| Formula | Space group | Functional | ω_p [eV] |
|---|---|---|---|
| ordered LaTi0.5Zr1.5Pt2 | P-4m2 | ML-DFT-r2SCAN | 2.76 |
| Y6CuIr2 | P2_1/c | ML-DFT-r2SCAN | 1.68 |
| TaMnMgIr | Pmmm | ML-DFT-r2SCAN | 3.42 |
| Mg6AuZn | P4/mmm | ML-DFT-r2SCAN | 7.15 |